Formula	Symmetry	System	Theory	Isotopically pure lattice thermal conductivity [W/(m K)]
Mg₃BN₃	P6₃/m, no. 176	at 300 K	ML-r²SCAN	16.7
NaWH₄	I4/mcm, no. 140	at 300 K	ML-r²SCAN	6.5